Approximate values from a learned model for real and hypothetical materials (not simulated directly).

ML-HSE06 hybrid DFT predicts that CuGaMoTe4 (I-4, No. 82) has an estimated bandgap energy of 0.71 eV.